ML estimates (not first-principles results).

ML-HSE06 run on Cs2Ag2SnS4 (P-1) finished: ε∞ = 4.40
ML-r²SCAN run on orthorhombic Na2SrCl4 (Cmcm) finished: clamped-ion permittivity ε∞ computed with the r2SCAN functional = 2.57
ML-r²SCAN run on tetragonal NaBe2BO4 (I-42m) finished: ε∞ = 2.85
ML-HSE06 run on monoclinic LiCrSiGeO6 (P21/c) finished: ε∞ = 3.46
ML-r²SCAN run on orthorhombic CoTe2O5 (Pbcn) finished: clamped-ion permittivity ε∞ computed with the r2SCAN functional = 4.85
ML-HSE06 run on CaHgZn2S4 (P4) finished: ε∞ = 5.20
ML-HSE06 run on Mn3Cr2O8 (C2221) finished: ε∞ = 5.92
ML-HSE06 run on Rb11TlMn4O16 (I-42m) finished: ε∞ = 2.98
ML-r²SCAN run on Ba3P2Se8 (P-3m1) finished: clamped-ion permittivity ε∞ computed with the r2SCAN functional = 5.83
ML-r²SCAN run on BaSr3Sn4O12 (Pm) finished: ε∞ = 4.08
ML-HSE06, on the structure from r2SCAN+rVV10 run on monoclinic Rb2Sc2HfTe6 (C2/m) finished: HSE06 electronic dielectric constant = 7.10
ML-r²SCAN run on monoclinic Ba7Hf4Se15 (C2) finished: clamped-ion permittivity ε∞ computed with the r2SCAN functional = 7.10
ML-HSE06 run on Ni2(O3)(SO4) (Pmn21) finished: ε∞ = 3.26
ML-HSE06 run on rhombohedral MgScAlHfO6 (R3) finished: ε∞ = 3.65
ML-r²SCAN run on orthorhombic potassium ditungstate (Ima2) finished: ε∞ = 4.09
ML-r2SCAN+U and HSE06 run on Fe3S2(PS4)2 (P21/c) finished: ε∞ = 6.28